Output of a DFT surrogate:

Ir3La5 [No. 193], (11-22) face / ML-RPBE / adsorption energy of atomic hydrogen at the GGA-RPBE level -0.58 eV
SnGa2O3 [No. 2], (101) face / ML-RPBE / adsorption energy of atomic hydrogen at the GGA-RPBE level 0.27 eV
Ba7Ta4TeO20 [P3m1], (01-11) surface / an ML model of the study of adsorption in HSE06+D4 (starting from r²SCAN's structures) / CO adsorption energy (HSE06+D4) -0.77 eV
HfV2Pd9 [I4/mmm], (112) surface / ML-RPBE / adsorption energy of atomic chlorine at the GGA-RPBE level -1.60 eV
C8H9BF5NS [P-1], (001) surface / ML-DFT (r2SCAN) / energy of hydrogen adsorption with the regularized-restored SCAN (r²SCAN) functional 0.78 eV
Sn2Mn2Sc2C [No. 12], (001) face / an ML model of the study of adsorption in HSE06+D4 (starting from r²SCAN+rVV10's structures) / adsorption energy of hydrogen from HSE06 with the D4 dispersion correction -0.23 eV
Ga4Sr3B2Te6Se6 [No. 2], (010) face / ML-DFT (r2SCAN) / energy of hydrogen adsorption with the regularized-restored SCAN (r²SCAN) functional 0.64 eV
Ti3N [No. 167], (10-14) face / ML-DFT (r2SCAN) / energy of chlorine adsorption with the regularized-restored SCAN (r²SCAN) functional -3.39 eV
Pt2Gd [No. 191], (10-11) face / ML-RPBE / adsorption energy of atomic hydrogen at the GGA-RPBE level -0.39 eV
MgAl2Si2 [P-3m1], (11-20) surface / ML-DFT (r2SCAN) / OH adsorption energy (r2SCAN) -1.53 eV
TaRu5Hf4 [No. 123], (001) face / an ML model of the study of adsorption in HSE06 (starting from r²SCAN's structures) / DFT-HSE06 adsorption energy of atomic oxygen -1.85 eV
RuIr6Ga4In3ZnLi [No. 129], (001) face / ML-RPBE / adsorption energy of atomic hydrogen at the GGA-RPBE level -0.29 eV
ZnPd2Rh [No. 123], (001) face / ML-RPBE / adsorption energy of atomic oxygen at the GGA-RPBE level 1.16 eV
OsLaO3 [No. 62], (011) face / an ML model of the study of adsorption in HSE06+D4 (starting from r²SCAN's structures) / NH3 adsorption energy (HSE06+D4) -1.49 eV
InCa3Sb3 [No. 62], (100) face / an ML model of the study of adsorption in HSE06+D4 (starting from r²SCAN+rVV10's structures) / adsorption energy of sulfur from HSE06 with the D4 dispersion correction -1.06 eV
SiSn4Ge6 [No. 1], (01-1) face / an ML model of the study of adsorption in HSE06+D4 (starting from r²SCAN's structures) / adsorption energy of oxygen from HSE06 with the D4 dispersion correction -0.39 eV
ScPuB4 [No. 191], (21-31) face / an ML model of the study of adsorption in HSE06 (starting from r²SCAN's structures) / DFT-HSE06 adsorption energy of atomic oxygen -2.40 eV
Zn2Rh7Y3 [No. 166], (01-12) face / an ML model of the study of adsorption in HSE06+D4 (starting from r²SCAN's structures) / adsorption energy of chlorine from HSE06 with the D4 dispersion correction -2.60 eV
AuNb2Ta2C3 [No. 194], (10-10) face / ML-RPBE / adsorption energy of atomic sulfur at the GGA-RPBE level -2.27 eV
CdTi3B4 [No. 187], (11-28) face / ML-RPBE / OOH adsorption energy (RPBE) 1.81 eV
Ti3Ru4O12 [Im-3], (110) surface / ML-RPBE / adsorption energy of atomic oxygen at the GGA-RPBE level 0.81 eV
BeHfSi [No. 194], (10-12) face / ML-DFT (r2SCAN) / energy of oxygen adsorption with the regularized-restored SCAN (r²SCAN) functional -3.15 eV
Pd2SbO6 [P42/mnm], (100) surface / ML-RPBE / adsorption energy of atomic hydrogen at the GGA-RPBE level -1.80 eV
hafnium [No. 194], (0001) face / an ML model of the study of adsorption in HSE06 (starting from r²SCAN+rVV10's structures) / DFT-HSE06 adsorption energy of atomic oxygen -3.35 eV